Estimated by a model fitted to DFT

formula & theory & remark & work of separation [J/m²] \\
\hline
Ba(110) coating on rock salt-structured ZrN(110) & ML-predicted r²SCAN+rVV10 & this method has passed no lab check, and failed one on pairs that react & 2.04 \\
Pmmn Ag3Sn(100) on P63mc PbI2(0001) & ML-predicted r²SCAN+rVV10 & this method failed a lab check: work of separation & 0.28 \\
β-Ta2N(0001) on body-centered cubic Mo(111) & ML-predicted r²SCAN+rVV10 & - & 5.08 \\
orthorhombic TiSi(110) on post-perovskite CaPtO3(110) & ML-predicted r²SCAN+rVV10 & this method failed a lab check: work of separation & 4.58 \\
P63mc MgTe(10-10) on R-3m NaHF2(11-20) & ML-predicted r²SCAN+rVV10 & - & 0.48 \\
tetragonal SnO2(100) on orthorhombic CaZrO3(001) & ML-predicted r²SCAN+rVV10 & - & 2.4 \\
P63/mmc Os(10-10) on P63mc InN(11-20) & ML-predicted r²SCAN+rVV10 & this method failed a lab check: work of separation & 3.43 \\
cubic AlP(110) on trigonal Mg3Nb6O11(11-20) & ML-predicted r²SCAN+rVV10 & - & 1.38 \\
rhombohedral Ti8C5(01-15) on hexagonal BaAg5(0001) & ML-predicted r²SCAN+rVV10 & - & 2.25 \\
Cmcm NiB(111) on Fm-3m Al(100) & ML-predicted r²SCAN+rVV10 & - & 2.68 \\
hexagonal TaS2(0001) on monoclinic Al2O3(100) & ML-predicted r²SCAN+rVV10 & this method failed a lab check: work of separation & 0.36 \\
monoclinic Cu6Sn5(110) on L12 ScRh3(110) & ML-predicted r²SCAN+rVV10 & - & 3.61 \\
rhombohedral Bi(0001) on Cu3Au-type VIr3(100) & ML-predicted r²SCAN+rVV10 & - & 1.99 \\
B2 NdZn(100) on tetragonal Cu2ZnGeS4(001) & ML-predicted r²SCAN+rVV10 & this method failed a lab check: work of separation & 2.72 \\
tetragonal Cu2WS4(001) on orthorhombic Sb2S3(100) & ML-predicted r²SCAN+rVV10 & - & 0.21 \\
tetragonal MnIr(112) on monoclinic Nb6C5(11-1) & ML-predicted r²SCAN+rVV10 & - & 3.85 \\
tetragonal YB4(001) on orthorhombic CaSO4(010) & ML-predicted r²SCAN+rVV10 & this method failed a lab check: work of separation & 1.25 \\
NaCl-type InTe(100) on C49 ZrSi2(021) & ML-predicted r²SCAN+rVV10 & - & 0.86 \\
cubic SiC2N4(111) on tetragonal Ca4As2O(101) & ML-predicted r²SCAN+rVV10 & - & 1.59 \\
β-Co(110) on orthorhombic Y3Ge4(001) & ML-predicted r²SCAN+rVV10 & - & 2.89 \\
orthorhombic Ag3PSe4(010) on trigonal MgBr2(0001) & ML-predicted r²SCAN+rVV10 & - & 0.21 \\
rhombohedral Y2C(0001) on cubic Sc3InN(110) & ML-predicted r²SCAN+rVV10 & - & 1.47 \\
hexagonal MgB2(10-10) on orthorhombic BaAg2(112) & ML-predicted r²SCAN+rVV10 & - & 2.01 \\
monoclinic BiSe2(10-1) on tetragonal AuI(001) & ML-predicted r²SCAN+rVV10 & - & 0.2 \\
orthorhombic Nb2C(100) on hexagonal WB2(10-12) & ML-predicted r²SCAN+rVV10 & - & 4.44 \\
orthorhombic CaSO4(001) on hexagonal LiO(0001) & ML-predicted r²SCAN+rVV10 & - & 0.47 \\
hexagonal Zr(0001) on cubic MgAl2O4(110) & ML-predicted r²SCAN+rVV10 & this method failed a lab check: work of separation & 2.13 \\
Pnma NiSi(011) on Fm-3m TbN(100) & ML-predicted r²SCAN+rVV10 & this method failed a lab check: work of separation & 2.25 \\
tetragonal Ti4O5(100) on monoclinic BiSe2(10-1) & ML-predicted r²SCAN+rVV10 & this method failed a lab check: work of separation & 2.27 \\
hexagonal CaP(10-10) on cubic Si(110) & ML-predicted r²SCAN+rVV10 & - & 2.04 \\
cubic YH2(111) on SiC(100) (F-43m) & ML-predicted r²SCAN+rVV10 & this method failed a lab check: work of separation & 3.93 \\
Mo(110) coating on rutile-structured IrO2(110) & ML-predicted r²SCAN+rVV10 & this method has passed no lab check, and failed one on pairs that react & 3.98 \\